At the ML-r2SCAN+rVV10 level, pyroxene-type BiGaO3(010) with a Chevrel-phase Mo3Te4(10-11) overlayer (remark: this method failed a lab check) shows a work per unit area to separate the interface into two free surfaces of 0.35 J m⁻².
According to ML-r2SCAN+rVV10, cubic BaSnO3(100) with a fluorite CaF2(110) overlayer (remark: this method failed a lab check) has a work per unit area to separate the interface into two free surfaces of 1.14 J m⁻².
At the ML-r2SCAN+rVV10 level, I-42d CuAlS2(110) on Pnma BeIn2S4(010) (remark: this method failed a lab check) shows a work per unit area to separate the interface into two free surfaces of 0.83 J m⁻².
According to ML-r2SCAN+rVV10, trigonal Ge2Sb2Te5(0001) with a MAX-phase Ti2AlN(0001) overlayer (remark: this method failed a lab check) has a work per unit area to separate the interface into two free surfaces of 2.31 J m⁻².
At the ML-r2SCAN+rVV10 level, orthorhombic CaTiO3(010) with a L10 MnPt(001) overlayer (remark: this method failed a lab check) shows a work per unit area to separate the interface into two free surfaces of 2.18 J m⁻².
According to ML-r2SCAN+rVV10, trigonal SiO2(10-11) with a L10 MnPt(001) overlayer, fit 2 (remark: this method failed a lab check) has a work per unit area to separate the interface into two free surfaces of 2.48 J m⁻².
According to ML-r2SCAN+rVV10, β-NaN3(01-12) with an orthorhombic BaZnF4(010) overlayer (remark: this method failed a lab check) has a work per unit area to separate the interface into two free surfaces of 0.44 J m⁻².
At the ML-r2SCAN+rVV10 level, cubic HfN(100) with a cubic LaZn(110) overlayer (remark: this method failed a lab check) shows a work per unit area to separate the interface into two free surfaces of 1.89 J m⁻².
At the ML-r2SCAN+rVV10 level, tetragonal Sn(101) with a cubic ScAl3(110) overlayer (remark: this method failed a lab check) shows a work per unit area to separate the interface into two free surfaces of 1.86 J m⁻².
At the ML-r2SCAN+rVV10 level, P4/mmm CoPt(100) on Ibam Ti6Ge5(110) (remark: this method failed a lab check) shows a work per unit area to separate the interface into two free surfaces of 4.57 J m⁻².
At the ML-r2SCAN+rVV10 level, hcp Er(0001) with a B2 HoRh(111) overlayer (remark: this method failed a lab check) shows a work per unit area to separate the interface into two free surfaces of 3.54 J m⁻².
At the ML-r2SCAN+rVV10 level, cubic KHgF3(100) with a cubic SrF2(111) overlayer (remark: this method failed a lab check) shows a work per unit area to separate the interface into two free surfaces of 0.71 J m⁻².